Estimates, from a fitted model

ML-estimated smallest direct gap [eV]:
Cs$_2$BS$_3$ is 3.57
Nb$_4$Li$_2$O$_{11}$ is 3.85
La$_3$Si$_6$As$_{11}$ is 1.06
B$_{0.2}$Ga$_{1.8}$O$_3$ is 5.29
Fe$_2$Ti$_2$S$_3$O$_{13}$ is 2.40
AgScSe$_2$ is 1.76
Li$_{0.88}$Ag$_{0.12}$GaSe$_2$ is 2.69
Mn$_{0.9}$Zn$_{0.1}$S$_2$ is 1.92